Caption: Na2IrF6 unit cell. ML-estimated optical refractive index: 1.55.
RbZr3Cd3F20 is characterized by a room-temperature ML-estimated refractive index of 1.39.